# A fitted model's guesses for materials that may not exist (not calculations)

When monoclinic Sr$_{15}$Ca$_{10}$Y$_{3}$Th$_{2}$O$_{30}$ (No. 10) is calculated with ML-r²SCAN, the G is 65 GPa.

When BaCa2MgO4 (P1) is calculated with ML-r²SCAN, the ε$_{inf}$ is 3.51.

When amorphous aluminum silicon strontium oxide (Al$_{0.64}$Si$_{0.19}$Sr$_{0.17}$O$_{1.51}$) is calculated with ML-r2SCAN+rVV10 (remark: a learned potential made the glass), the modulus of elasticity in tension is 97 GPa.

When cubic CaSiO$_{3}$ (No. 221) is calculated with ML-r2SCAN, quasi-harmonic to first order, the α$_{V}$/3 at 300 K (r2SCAN) is 9.0 ppm/°C.

We ran ML-r2SCAN with HSE06 band edges on V$_{B}$ in tetragonal BOF (No. 129) (remark: further charges may be stable) and found that its (+/0) donor level above the valence band is 1.83 eV.

When Sr3BiTi2O9 (Cm) is calculated with ML-r²SCAN, the bulk modulus B$_{0}$ is 146 GPa.

When hexagonal YAgZn$_{4}$ (No. 191) is calculated with ML-r²SCAN, the bulk modulus B$_{0}$ is 87 GPa.

We ran ML-HSE06 on a learned potential's paths on Bi migration by the interstitial mechanism in Bi2Te2S (R-3m) (charge: 3, path: the easiest) and found that its E$_{m}$ is 1.14 eV.

We ran ML-r²SCAN on monoclinic BaHg$_{3}$Ti$_{4}$O$_{12}$ (No. 8) and found that its average LTC at 300 K excluding isotope scattering, from r2SCAN Boltzmann transport calculations is 1.89 W m-1 K-1.

We ran ML-r²SCAN on the (100) face of monoclinic Sb$_{2}$TeS$_{8}$ (No. 14) and found that its valence band maximum below the vacuum level is 5.88 eV.

When β-Al0.75Ga1.25O3/β-Al0.75In0.5Ga0.75O3 on β-Al0.5In0.25Ga1.25O3(−201) is calculated with an ML model of a dielectric-dependent hybrid + spin-orbit coupling (remark: this method failed a lab check), the valence-band offset (β-Al$_{0.75}$Ga$_{1.25}$O$_{3}$ minus β-Al$_{0.75}$In$_{0.5}$Ga$_{0.75}$O$_{3}$) is -0.36 eV.

When Ta$_{i}$ in monoclinic LuTaO$_{4}$ (No. 13) is calculated with ML-HSE06 (remark: further charges may be stable), the (0/-) acceptor level above the valence band is 4.74 eV.

When monoclinic ScAlZrO$_{5}$ (No. 7) (temperature: 300) is calculated with ML-r²SCAN, the average LTC at 300 K excluding isotope scattering, from r2SCAN Boltzmann transport calculations is 7.1 W m-1 K-1.

When the (010) surface of TlCdGaTe3 (Cm) is calculated with ML-r²SCAN, the valence band maximum below the vacuum level is 5.18 eV.

We ran ML-r2SCAN+rVV10 on amorphous Zn56In29W15 oxide (remark: a learned potential made the glass) and found that its density (d) is 6.43 g/cm^3.

We ran ML-r2SCAN+rVV10 on amorphous tin germanium aluminum oxide (Sn$_{0.63}$Ge$_{0.2}$Al$_{0.17}$O$_{1.915}$) (remark: a learned potential made the glass) and found that its density (d) is 5.74 g/cm^3.